Properties predicted by machine learning for materials that may not exist:

Calculations on the tetragonal MoO2(001)/YCrO3(001) interface with ML-r2SCAN+rVV10 with HSE06 band edges (remark: this method failed a lab check) yield an electron Schottky barrier of 2.38 eV. Calculations on amorphous 26.3Na2O-49.6SiO2-24.1B2O3 (mol%) with ML-r2SCAN with HSE06's shift (remark: a learned potential made the glass; this method failed a lab check) yield a predicted optical gap E_opt from Tauc extrapolation of 6.26 eV. With ML-r2SCAN with HSE06 band edges, we obtain for the point defect Cl_O in orthorhombic perovskite praseodymium indate (in the growth that favours it most) (remark: further charges may be stable) a defect formation energy E^f for a mid-gap Fermi level of 1.66 eV. Calculations on the neutral point defect V_Mg in tetragonal As2MgSn (space group I-42d, no. 122) (Mg-rich) with ML-r²SCAN yield a formation energy of 3.80 eV. Calculations on AlN(10-10) covered by Cu2Sb with ML-r²SCAN yield an interfacial energy per unit area (γ_int) of 2.03 J m⁻². With ML-r²SCAN, we obtain for V4Ru5Pd (space group P4/mmm) a rigidity modulus of 93 GPa. Calculations on Fe and Rh on each other's sites in FeRh3 (space group Pm-3m) (charge: 0) with ML-r²SCAN yield a formation energy of a close antisite pair of 0.28 eV. Calculations on orthorhombic Ga16Ge3Si8(1 0 0) (space group Fmmm, no. 69) with ML-r²SCAN yield a surface energy of 0.86 J m⁻². With ML-r²SCAN, we obtain for Sn3Hf on an a-HfO2 substrate (remark: a learned potential made the glass) a work of separation W_sep without relaxation of 1.06 J m⁻². With ML-r²SCAN, we obtain for monoclinic Cu2O5Pt (space group C2/c, no. 15) a predicted energy band gap of 0.05 eV. With ML-HSE06, we obtain for Mg on Y's site in CsYGeS4 (space group P21) (remark: further charges may be stable) a (1+/0) CTL above the VBM of 0.73 eV. Calculations on Gd3NbO7(010)/ScS(100) with ML-r2SCAN+rVV10 (remark: this method failed a lab check) yield a work of separation W_sep of 1.06 J m⁻². With ML-r²SCAN, we obtain for tetragonal Cd2Mg3S6Zn (space group I-42m, no. 121) a mean κ_lat at room temperature with no phonon–isotope scattering (r2SCAN phonon BTE) of 8.9 W/mK. Calculations on orthorhombic CaCd3O4(2 0 1) (space group Cmmm, no. 65) with an ML model of the study of adsorption in HSE06+D4 (starting from r2SCAN's structures) yield a ΔE_F* (HSE06+D4) of 1.33 eV. With ML-GW (G0W0 from r2SCAN), we obtain for monoclinic CdMg3Se5Zn (space group C2/m, no. 12) a predicted energy band gap of 2.89 eV. Calculations on orthorhombic Ge2IrLa2Rh (space group Pbam, no. 55) with ML-r²SCAN yield a plasma frequency ω_p of 2.53 eV. Calculations on rhombohedral Ir4LiO16Sr4 (space group R-3m, no. 166) with ML-r²SCAN yield a rigidity modulus of 54 GPa. Calculations on the VSe2/single-layer MoS2 junction with ML-r2SCAN+rVV10 with HSE06 band edges (remark: this method failed a lab check) yield an electron Schottky barrier of 0.99 eV. Calculations on the interchange of one Ba atom and one Rh atom in rhombohedral Ba2PRh (space group R3m, no. 160) (charge: 0) with ML-r²SCAN yield a formation energy of a close antisite pair of 4.06 eV. Calculations on monoclinic Ca2Ge2PSb3 (space group C2, no. 5) with ML-r2SCANh yield a high-frequency relative permittivity of 11.6. With ML-r²SCAN, we obtain for tetragonal Cu2MgS4Ti (space group P4_2/mcm, no. 132) a hole effective mass m_h* of 1.44 m0. Calculations on tetragonal BiCrFeO6 (space group P4_2nm, no. 102) with ML-HSE06 yield a predicted energy band gap of 1.96 eV. Calculations on the a-SiO2/a-HfO2 interface with Ga–Ge oxide interlayer (cation ratio 75:25) with ML-r²SCAN (remark: a learned potential made the glass; this method failed a lab check; the HfO2 is largely crystalline) yield a change in threshold voltage of 0.111 V. Calculations on BaGa2O3S (space group Imm2) with ML-HSE06 yield a predicted energy band gap of 4.42 eV. Calculations on tetragonal HfO5Sc2 (space group I4_1/amd, no. 141) with ML-r²SCAN yield an average electron effective mass of 0.79 m0. With ML-r²SCAN, we obtain for rhombohedral Ga2Mg5Sn (space group R3m, no. 160) an E_f of -0.09 eV atom⁻¹. Calculations on tetragonal Cs2LiSbTe4 (space group I-42m, no. 121) with ML-HSE06 yield a predicted energy band gap of 1.25 eV. With ML-r2SCAN, quasi-harmonic to first order, we obtain for monoclinic F2Ge2Ho3LiO8 (space group C2/c, no. 15) a direction-averaged linear expansion coefficient α_L(300 K) computed with the r2SCAN functional of 9.6 ×10⁻⁶ K⁻¹. Calculations on monoclinic O8RhSe2 (space group C2/m, no. 12) with ML-r2SCAN+rVV10 yield a hole effective mass m_h* of 5.9 m0. Calculations on rhombohedral In3Ir2SiV (space group R-3m, no. 166) with ML-r²SCAN yield a mean linear CTE at room temperature of 9.6 ×10⁻⁶ K⁻¹. Calculations on a-Sb10Si4Te86 with ML-r2SCAN+D3 (remark: a learned potential made the glass) yield a predicted bandgap without tail states of 0.87 eV. Calculations on crystalline Cr3Ir on an a-ZrO2 substrate with ML-r²SCAN (remark: a learned potential made the glass) yield a work of separation W_sep without relaxation of 3.24 J m⁻².